AgSO₃F in P2₁, monoclinic, substitutional palladium impurity at the silver site (Pd_Ag), growth conditions giving the lowest defect formation energy | ML-r2SCAN with HSE06 band edges (remark: further charges may be stable) | energy of defect formation with the Fermi level at the gap centre 1.32 eV
amorphous Ge43La41Sr16 oxynitride with 27% N | ML-r2SCAN (remark: a learned potential made the glass) | estimated bandgap energy with band tails included 2.90 eV
glassy Sc/La-doped SiO₂ (16 cation % Sc and 8 cation % La) | ML-r2SCAN (remark: a learned potential made the glass) | per-atom formation energy -3.08 eV per atom
fcc Ag, Se at infinite dilution | ML-r2SCAN | heat of solution ΔH_sol from the pure element 0.14 eV